ML-r2SCAN gives an amorphous SiO2/HfO2 gate stack with 75% Tl–25% Po oxide dipole layer (remark: a learned potential made the glass; this method failed a lab check; the HfO2 is largely crystalline) a V_th shift of -1.13 V.